Machine-learning estimates, not calculations

HfO₂ (Pca2₁), manganese hopping between interstitial positions, polar orthorhombic, charge state +2
functional: ML-predicted HSE06 hybrid DFT
migration barrier: 2.8 eV

SiC (P6₃mc), tungsten hopping between interstitial positions, 4H, charge state +2
functional: estimated r2SCAN meta-GGA
migration barrier: 2.33 eV